| Formula | Symmetry | System | Method | Remark | Formation energy at the VBM for charge state +1 [eV] |
|---|---|---|---|---|---|
| BaMg<sub>3</sub>N<sub>4</sub>Ti | Cm, No. 8 | S at the N position, defect formation energy minimized over growth conditions | ML-r2SCAN with HSE06 band edges | further charges may be stable | -0.3 |
| GeSe<sub>2</sub> | I-42d, No. 122 | Ge interstitial, defect formation energy minimized over growth conditions | ML-r2SCAN+rVV10 with HSE06 band edges | further charges may be stable | 1.0 |